Properties predicted by machine learning:

Calculations on Cmcm NiB(010) on P4/nmm LaSF(001) with ML-r²SCAN+rVV10 with HSE06 band edges (remark: this method failed a lab check) yield a Schottky barrier Φ_n of 0.0 eV.

With ML-r²SCAN+rVV10 with HSE06 band edges, we obtain for Cmcm YSi(001) on P-4m2 AlInP2(100) [zincblende (110)] (remark: this method failed a lab check) a Schottky barrier Φ_n of 1.0 eV.

With ML-r²SCAN+rVV10 with HSE06 band edges, we obtain for bcc Nb(100) on top of orthorhombic P(010) (remark: this method failed a lab check) a Schottky barrier Φ_n of 0.3 eV.

With ML-r²SCAN+rVV10 with HSE06 band edges, we obtain for orthorhombic Zr2Se(100) on top of rhombohedral Bi2Te3(0001) (remark: this method failed a lab check) a Schottky barrier Φ_n of -0.7 eV.

Calculations on monoclinic TaSb2(001) on top of cubic SrSe(100) with ML-r²SCAN+rVV10 with HSE06 band edges (remark: this method failed a lab check) yield a Schottky barrier Φ_n of 0.7 eV.

With ML-r²SCAN+rVV10 with HSE06 band edges, we obtain for orthorhombic Y3Ge4(001) on top of cubic AlP(110) (remark: this method failed a lab check) a Schottky barrier Φ_n of 0.7 eV.

Calculations on orthorhombic FeAl3Si2(001) on top of orthorhombic BiInO3(110) with ML-r²SCAN+rVV10 with HSE06 band edges (remark: this method failed a lab check) yield a Schottky barrier Φ_n of 1.4 eV.

Calculations on fluorite-type PrH2(110) on top of hexagonal WS2(0001) with ML-r²SCAN+rVV10 with HSE06 band edges (remark: this method failed a lab check; 4f levels left out) yield a Schottky barrier Φ_n of 0.4 eV.

Calculations on tetragonal Y2BiO2(103) on top of trigonal GeO2(10-10), lattice match 4 with ML-r²SCAN+rVV10 with HSE06 band edges (remark: this method failed a lab check) yield a Schottky barrier Φ_n of 1.0 eV.

With ML-r²SCAN+rVV10 with HSE06 band edges, we obtain for L12 NbRh3(100) on top of monoclinic Cu2SiS3(010) (remark: this method failed a lab check) a Schottky barrier Φ_n of 1.4 eV.

With ML-r²SCAN+rVV10 with HSE06 band edges, we obtain for cubic NiAl(110) on top of hexagonal LaSeF(0001) (remark: this method failed a lab check) a Schottky barrier Φ_n of 0.3 eV.

Calculations on Pm-3m PrCd(100) on Pnma MoO3(100) with ML-r²SCAN+rVV10 with HSE06 band edges (remark: this method failed a lab check; 4f levels left out) yield a Schottky barrier Φ_n of 0.1 eV.

Calculations on marcasite-type NiSb2(010) on top of tetragonal MgSiAs2(101) with ML-r²SCAN+rVV10 with HSE06 band edges (remark: this method failed a lab check) yield a Schottky barrier Φ_n of 1.0 eV.

Calculations on bcc W(100) on top of trirutile Bi2MgO6(100) with ML-r²SCAN+rVV10 with HSE06 band edges (remark: this method failed a lab check) yield a Schottky barrier Φ_n of -1.0 eV.

With ML-r²SCAN+rVV10 with HSE06 band edges, we obtain for hexagonal Ti(0001) on top of cubic BP(100) (remark: this method failed a lab check) a Schottky barrier Φ_n of 0.8 eV.

Calculations on delafossite PtCoO2(01-12) on top of tetragonal LaCuOS(102) with ML-r²SCAN+rVV10 with HSE06 band edges (remark: this method failed a lab check) yield a Schottky barrier Φ_n of 2.1 eV.

Calculations on hexagonal Co(0001) on top of rhombohedral CuAlO2(01-12) with ML-r²SCAN+rVV10 with HSE06 band edges (remark: this method failed a lab check) yield a Schottky barrier Φ_n of 1.6 eV.

With ML-r²SCAN+rVV10 with HSE06 band edges, we obtain for orthorhombic V2B3(010) on top of monoclinic Y2SiO5(10-1) (remark: this method failed a lab check) a Schottky barrier Φ_n of 1.8 eV.

Calculations on cubic MgAu(100) on top of 6H SiC(10-10) with ML-r²SCAN+rVV10 with HSE06 band edges (remark: this method failed a lab check) yield a Schottky barrier Φ_n of 1.6 eV.

Calculations on cubic CoAl(100) on top of orthorhombic ScAlN2(110) [wurtzite (10-10)] with ML-r²SCAN+rVV10 with HSE06 band edges (remark: this method failed a lab check) yield a Schottky barrier Φ_n of 1.9 eV.

With ML-r²SCAN+rVV10 with HSE06 band edges, we obtain for β-Mo2N(001) on top of trirutile MgSb2O6(100) (remark: this method failed a lab check) a Schottky barrier Φ_n of -0.1 eV.

Calculations on cubic HfB12(110) on top of MoSi2-type OsAl2(001) with ML-r²SCAN+rVV10 with HSE06 band edges (remark: this method failed a lab check) yield a Schottky barrier Φ_n of 0.5 eV.

With ML-r²SCAN+rVV10 with HSE06 band edges, we obtain for pyrite-type PdSb2(111) on top of wurtzite-stannite Cu2MgSiSe4(010) (remark: this method failed a lab check) a Schottky barrier Φ_n of 1.0 eV.

Calculations on Cmcm NbB(010) on F-43m CdTe(100) with ML-r²SCAN+rVV10 with HSE06 band edges (remark: this method failed a lab check) yield a Schottky barrier Φ_n of 0.2 eV.

Calculations on rock-salt NdS(100) on top of rhombohedral Sr2NI(10-11) with ML-r²SCAN+rVV10 with HSE06 band edges (remark: this method failed a lab check; 4f levels left out) yield a Schottky barrier Φ_n of 0.6 eV.

Calculations on cubic LaNi2(111) on top of rhombohedral InF3(0001) with ML-r²SCAN+rVV10 with HSE06 band edges (remark: this method failed a lab check) yield a Schottky barrier Φ_n of 0.0 eV.

Calculations on P63/mmc Ti2GaC(0001) on Pnnm FeAs2(010) with ML-r²SCAN+rVV10 with HSE06 band edges (remark: this method failed a lab check) yield a Schottky barrier Φ_n of 0.4 eV.

Calculations on cubic Nb3Pt(111) on top of orthorhombic Sb2S3(100) with ML-r²SCAN+rVV10 with HSE06 band edges (remark: this method failed a lab check) yield a Schottky barrier Φ_n of 0.8 eV.

With ML-r²SCAN+rVV10 with HSE06 band edges, we obtain for Im-3m Cr(100) on I4/mmm KrF2(101) (remark: this method failed a lab check) a Schottky barrier Φ_n of 0.9 eV.

With ML-r²SCAN+rVV10 with HSE06 band edges, we obtain for hexagonal Zr(0001) on top of tetragonal ZnF2(101) (remark: this method failed a lab check) a Schottky barrier Φ_n of 1.0 eV.

Calculations on hexagonal TaB2(0001) on top of monoclinic Ba3As14(011), lattice match 2 with ML-r²SCAN+rVV10 with HSE06 band edges (remark: this method failed a lab check) yield a Schottky barrier Φ_n of 1.1 eV.

With ML-r²SCAN+rVV10 with HSE06 band edges, we obtain for Fm-3m Au(100) on F-43m AlP(110) (remark: this method failed a lab check) a Schottky barrier Φ_n of 0.9 eV.